Surrogate-model predictions

* PrMg(110) (Pm-3m)/Zr$_{2}$Si(001) (I4/mcm) junction: ML-r2SCAN+rVV10 separation work 2.59 J/m²
* KErS$_{2}$(10-14) (R-3m)/CuGaTe$_{2}$(110) (I-42d) junction: ML-r2SCAN+rVV10 separation work 0.47 J/m²
* ZrIr$_{3}$(100) (Pm-3m)/CoGe(001) (C2/m) junction: ML-r2SCAN+rVV10 separation work 4.9 J/m²
* Cmcm Zr3AlN(001) on P-3m1 Hf2N2S(0001): ML-r2SCAN+rVV10 (remark: this method failed a lab check: work of separation) separation work 2.55 J/m²
* Nb$_{3}$B$_{2}$(111) (P4/mbm)/BaZnF$_{4}$(010) (Cmc2$_{1}$) junction: ML-r2SCAN+rVV10 (remark: this method failed a lab check: work of separation) separation work 0.87 J/m²
* Pt(110) (Fm-3m)/Ba$_{2}$PdF$_{6}$(100) (Cmce) junction: ML-r2SCAN+rVV10 (remark: this method failed a lab check: work of separation) separation work 0.97 J/m²
* SmRh(110) (Pm-3m)/Gd$_{2}$Ti$_{2}$O$_{7}$(100) (Fd-3m) junction: ML-r2SCAN+rVV10 (remark: this method failed a lab check: work of separation) separation work 1.66 J/m²
* TiGa$_{3}$(101) (I4/mmm)/Rb$_{2}$TeCl$_{6}$(111) (Fm-3m) junction: ML-r2SCAN+rVV10 (remark: this method failed a lab check: work of separation) separation work 1.08 J/m²